Ga2BeMn2HfSe8 in P2_1/m by ML-hybrid DFT (HSE06) => estimated E_gap 0.94 eV